# A fitted model's guesses for real and hypothetical materials (not first-principles results)

[ML-r2SCAN+rVV10] (100) orthorhombic La3YSe6 surface (space group No. 58), from the bulk band edges: ionization potential = 5.52 eV
[ML-r2SCAN+rVV10 with HSE06 band edges] Pnma Sr2Si(001) on a C2/m Ga2O3(100) substrate: E_v(Sr2Si) - E_v(Ga2O3) = 3.99 eV
[ML-r2SCAN+rVV10] a-B37C19Si34O10 (density 2.613 g/cm³) (remark: a learned potential made the glass): ΔE_f = -0.13 eV per atom
[ML-r2SCAN+rVV10] Pb(111) in contact with Sr-terminated SrZrO3(101) (remark: this method failed a lab check): work of interfacial separation per unit area = 0.56 J/m^2
[ML-r2SCAN meta-GGA] CaRuF6 (space group P-1): m_h = 20.4 m0
[ML-r2SCAN, without spin-orbit coupling, over all directions] trigonal RaCu3AgI6 (space group No. 164): electron effective mass = 0.29 m0
[ML-r2SCAN meta-GGA] InTa on an amorphous Al2O3 substrate (remark: a learned potential made the glass; this method failed a lab check): effective work function = 4.15 eV
[ML-GGA-PBEsol] hexagonal B2O3 (space group No. 169): predicted band-gap energy = 6.94 eV
[ML-r2SCAN meta-GGA] monoclinic LiTa3O8 (space group No. 14): electron effective mass = 2.54 m0
[ML-HSE06 + SOC] InAs/Zn0.1875Cd0.8125Se on InP(110) (remark: this method failed a lab check): E_v(InAs) - E_v(Zn0.1875Cd0.8125Se) = 0.95 eV
[ML-HSE06 + SOC] InGaAs (50% In)–AlGaAs (50% Al) heterointerface grown on InP(110) (remark: this method failed a lab check): E_v(In0.5Ga0.5As) - E_v(Al0.5Ga0.5As) = 0.14 eV
[ML-HSE06 + SOC] MgSeTe (18.75% Te)–Al0.4375Ga0.5625As0.3125Sb0.6875 heterointerface grown on GaSb(001) (remark: this method failed a lab check): E_v(MgSe0.8125Te0.1875) - E_v(Al0.4375Ga0.5625As0.3125Sb0.6875) = -1.77 eV